Estimated by a model fitted to DFT

monoclinic ZrO2, Cu_Zr-Na_Zr pair / ML-predicted HSE06 / complex binding energy, Cu_Zr(+1) + Na_Zr(-1) → Cu_Zr–Na_Zr(0) 1.34 eV